Q: What does ML-r²SCAN give for the a-SiO2–crystalline W3ZrC4 interface (remark: a learned potential made the glass; this method failed a lab check)?
A: The eWF is 4.04 eV.

Q: What does ML-r²SCAN+rVV10 give for In16As25Pb24Se5 [I-4]?
A: The estimated bandgap energy is 0.00 eV.

Task: estimate the ML model of a learned potential result for Ga0.49Sr0.35Mg0.16O1.245 glass.
Answer: mass density ρm 4.13 g/cm^3

Q: What does ML-r²SCAN+rVV10 with HSE06 band edges give for the Zr(0001)–Li2SiO3(100) interface?
A: The electron barrier height is 1.90 eV.

Task: estimate the ML-r²SCAN, quasi-harmonic to first order result for AlIr2 [Pnma].
Answer: r2SCAN-calculated average linear thermal expansivity at room temperature 7.2 ppm/°C

Task: estimate the ML-r²SCAN result for CaMgO6Sn2 [R3].
Answer: electron effective mass 0.35 m₀

Task: estimate the ML-r²SCAN+rVV10 result for amorphous Hf41Si39Al20 oxide (remark: a learned potential made the glass).
Answer: per-atom formation energy -3.30 eV/atom

Q: What does ML-r²SCAN give for Fe3Ga3YZn5 [Cmcm]?
A: The ωp is 2.60 eV.

Task: estimate the ML-r²SCAN result for Nb3Ta4W2 [C2/m].
Answer: incompressibility 215 GPa

Task: estimate the ML-r²SCAN result for the (001) surface plane of Ga2MnSi3 [Cm].
Answer: workfunction 4.51 eV

Q: What does ML-r²SCAN+rVV10 give for C17H12BrNO [P-1]?
A: The shear modulus μ is 5.1 GPa.

Task: estimate the ML-r²SCAN with HSE06 band edges result for Cr_Ti in N2O3Ti3 [Cmcm] (remark: further charges may be stable).
Answer: (-1/0) CTL above the VBM 1.36 eV

Task: estimate the ML-HSE06 result for the (111) surface plane of Mo2O8PrTl [P4/nnc] (from the bulk band edges) (remark: 4f levels left out).
Answer: ionisation energy 7.68 eV

Task: estimate the ML-r²SCAN+rVV10 result for Mn2SnSb [Pm] (remark: without LO-TO splitting).
Answer: highest optical phonon frequency at Γ 209 cm^-1

Task: estimate the ML-r²SCAN result for ErAg9Sb2 [R-3m].
Answer: ωp 3.93 eV

Q: What does ML-r²SCAN+U give for Cu5O24Ta4Ti4Zn [P222]?
A: The incompressibility is 208 GPa.

Q: What does ML-r²SCAN+rVV10 give for amorphous W40Al38Ti22 oxide (remark: a learned potential made the glass)?
A: The per-atom formation energy is -2.72 eV/atom.

Task: estimate the ML-r²SCAN+U+rVV10 result for Fr2I6MoNa [Fm-3m].
Answer: heat of formation -1.19 eV/atom

Q: What does ML-r²SCAN give for the (133) surface of Mg8Ge [Fmmm]?
A: The surface energy is 0.65 J/m2.

Q: What does ML-r²SCAN+rVV10 give for S14Sr8V3W3 [P2_1] (remark: without LO-TO splitting)?
A: The highest optical phonon frequency at Γ is 408 cm^-1.

Task: estimate the ML-r²SCAN result for tantalum in aluminum at 800 K.
Answer: ΔG_seg (bulk → GB) -0.31 eV

Task: estimate the ML-r²SCAN+rVV10 result for the (0001) surface plane of Hf2InP [P6_3/mmc].
Answer: surface energy 1.95 J/m2

Task: estimate the ML-r²SCAN+rVV10 result for Bi2S3 [R-3m] (remark: without LO-TO splitting).
Answer: highest optical phonon frequency at Γ 270 cm^-1

Task: estimate the ML-r²SCAN+rVV10 result for Ga6MnPd [Pn-3].
Answer: incompressibility 90 GPa

Q: What does ML-r²SCAN+rVV10 give for Al18H6Si76 glass (2.249 g/cm3) (remark: a learned potential made the glass)?
A: The per-atom formation energy is 0.17 eV/atom.

Q: What does ML-r²SCAN give for the (112) surface plane of NiO4Sr3 [P4/mmm] (from the bulk band edges)?
A: The ionisation energy is 3.37 eV.

Q: What does ML-r²SCAN give for NP2RhY [I-4m2]?
A: The incompressibility is 162 GPa.

Task: estimate the ML-TASK result for scheelite GeO4Th.
Answer: estimated bandgap energy 5.98 eV

Q: What does ML-PBEsol give for CoNiPt4 [P3m1]?
A: The intrinsic resistivity at 300 K is 6.7 uOhm cm.

Task: estimate the ML-r²SCAN+rVV10 result for the (100) surface plane of Ba3HfSe15Te2 [P2_1].
Answer: ionisation energy 5.30 eV

Q: What does ML-r²SCAN+rVV10 give for C2H9F2N5 [P2_1/c]?
A: The effective mass of holes is 7.1 m₀.

Task: estimate the ML-r²SCAN result for AlO6PaPd [P312].
Answer: heat of formation -2.50 eV/atom